# A fitted model's guesses for materials that may not exist (not first-principles results)

Within ML-r²SCAN+rVV10, a Ba₂BiSbO₆(01-12) (R-3)/YNiBi(100) (F-43m) junction is found to have a dipole potential step across the interface of -1.6 eV.